Estimates, from a fitted model

For each compound: ML-estimated static dielectric constant; ML-estimated melting point [K]; ML-estimated bulk modulus [GPa]; ML-estimated coefficient of thermal conductivity [W/(m K)]; ML-estimated high-frequency dielectric constant
Cs1 H3 O7 P2: 5.3 648 20 1.19 2.28
Ba3Ti3Si3W2O21: 26.5 1680 90 1.84 3.87
Ba₂La₀.₀₁₃₅YbCe₀.₀₀₄₅NbO₆.₀₃₆: 34.7 2537 140 2.98 4.29
MgHf2CuO6: 16.7 2132 160 3.52 4.06
ZnSiSb2: 14.1 944 59 12.8 13.0
Ca1 Co1 Te2: 19.1 1284 40 1.53 11.2
BeGeAs2: 11.9 1392 78 37.1 10.6
Ba2 Cl2 Cu1 O2: 9.5 1334 55 2.55 4.36